# ML estimates for known or invented materials (not simulated directly)

| formula | method | remark | change in threshold voltage [V] |
|---|---|---|---|
| a-SiO2/a-HfO2 heterostructure with a ternary oxide interlayer of 75 cation% In and 25 cation% Ga | ML-r2SCAN meta-GGA | a learned potential made the glass; this method failed a lab check; the HfO2 is largely crystalline | -0.109 |
| a-SiO2/a-HfO2 heterostructure with a ternary oxide interlayer of 50 cation% W and 50 cation% Sr | ML-r2SCAN meta-GGA | a learned potential made the glass; this method failed a lab check; the HfO2 is largely crystalline | -0.669 |
| amorphous SiO2/HfO2 with an oxide layer of 75% Th and 25% Hg | ML-r2SCAN meta-GGA | a learned potential made the glass; this method failed a lab check; the HfO2 is largely crystalline | -0.597 |
| a-SiO2/a-HfO2 heterostructure with a ternary oxide interlayer of 75 cation% V and 25 cation% Po | ML-r2SCAN meta-GGA | a learned potential made the glass; this method failed a lab check; the HfO2 is largely crystalline | -0.601 |